ScVNi2 [Fm-3m]
functional: ML-r2SCAN
imaginary part of the interband dielectric function at 0.75 eV: 53

Cu3FeY2 [Fmmm]
functional: ML-r2SCAN
imaginary part of the interband dielectric function at 0.75 eV: 51

Pd2CoTe6 [P-31m]
functional: ML-r2SCAN+rVV10
imaginary part of the interband dielectric function at 0.75 eV: 48

Si6Mo3W17Au18 [P3m1]
functional: ML-r2SCAN
imaginary part of the interband dielectric function at 0.75 eV: 46

LaInAuPd2 [Imm2]
functional: ML-r2SCAN
imaginary part of the interband dielectric function at 0.75 eV: 48

Au3Pd5Ag6Zn6 [Pnma]
functional: ML-r2SCAN
imaginary part of the interband dielectric function at 0.75 eV: 50

Y2Pt6ZnB [R-3m]
functional: ML-r2SCAN
imaginary part of the interband dielectric function at 0.75 eV: 32

RhYSi3 [I4mm]
functional: ML-r2SCAN
imaginary part of the interband dielectric function at 0.75 eV: 32

MnGa3Sc4 [P4/mmm]
functional: ML-r2SCAN
imaginary part of the interband dielectric function at 0.75 eV: 24

Pt9Mg7 [P4/mmm]
functional: ML-r2SCAN
imaginary part of the interband dielectric function at 0.75 eV: 46

Cu3Co2Pd3 [Cmcm]
functional: ML-r2SCAN
imaginary part of the interband dielectric function at 0.75 eV: 57

Mg6AuSc [I4/mmm]
functional: ML-r2SCAN
imaginary part of the interband dielectric function at 0.75 eV: 65

GaTa3B2 [P6_3/mmc]
functional: ML-r2SCAN
imaginary part of the interband dielectric function at 0.75 eV: 28

Au4IrSr [Pnma]
functional: ML-r2SCAN
imaginary part of the interband dielectric function at 0.75 eV: 39

Zn2RuY2 [Immm]
functional: ML-r2SCAN
imaginary part of the interband dielectric function at 0.75 eV: 43

In4Ga3Sr2Si [P4/mmm]
functional: ML-r2SCAN
imaginary part of the interband dielectric function at 0.75 eV: 32